# Values estimated by a neural network for known or invented materials

- MgBiTaO5 (P21): ML-r2SCANh heat of formation -2.55 eV atom⁻¹
- AuAsSe (#46): ML-r2SCAN+rVV10 heat of formation -0.03 eV atom⁻¹
- Mg₃AlCuPd₅Au (#5): ML-r2SCAN bulk modulus K 131 GPa
- Y₄CAs (#15): ML-r2SCAN+rVV10 G 34.9 GPa
- Rb₃TlAg₆Se₅ (#190): ML-r2SCAN+rVV10 bulk modulus K 30.1 GPa
- Ca₃HfTi₂N₆ (#162), for T = 300 K: ML-r2SCAN lattice thermal conductivity without isotope scattering 5.3 W/(m·K)
- a-W₀.₆₂Al₀.₂₁Zn₀.₁₇Ox: ML-r2SCAN+rVV10 (remark: a learned potential made the glass) Young modulus 45.5 GPa
- β-AlGaO₃–β-Al₀.₅In₀.₂₅Ga₁.₂₅O₃ heterointerface, (001) orientation, at the in-plane lattice constant of β-In₂O₃: an ML model of a dielectric-dependent hybrid with spin–orbit coupling (remark: this method failed a lab check) hole barrier from the first layer into the second layer -0.12 eV
- amorphous Si46Al40Y9Nb5 oxide: an ML model of a learned potential dens. 2.83 g/cm^3
- Tl(0001)/LaOBr(001): ML-r2SCAN+rVV10 with HSE06 band edges φ_Bn 1.00 eV
- a-Al-Si-O-N (cation ratio Al:Si = 94:6, N/(N+O) = 0.59): ML-r2SCAN+rVV10 (remark: a learned potential made the glass) dens. 3.10 g/cm^3
- a-SiAlMgLaOx (Si:Al:Mg:La = 80:8:7:5): ML-r2SCAN (remark: a learned potential made the glass) formation energy -2.97 eV atom⁻¹
- Y(SO₄)(OH) (yttrium hydroxysulfate) (#14): ML-r2SCAN and HSE06 static ε_r 8.5
- single-layer PdSe₂/TiSe₂: ML-r2SCAN+rVV10 with HSE06 band edges (remark: this method failed a lab check) φ_Bn 1.61 eV
- Co₄GaRh₂Te₂ (#12): ML-HSE06 estimated band-gap energy 0.00 eV
- LaHf₃N₄ (#166): ML-r2SCAN, quasi-harmonic to first order average linear CTE at 300 K (r2SCAN) 6.9 ppm/°C